Calculated results with some random noise added

Formula & System & Method & 0/-1 level relative to the VBM [eV] \\
\hline
monoclinic ZrO2 & Ga_Zr-Hf_Zr complex & approximate HSE06 & 0.65 \\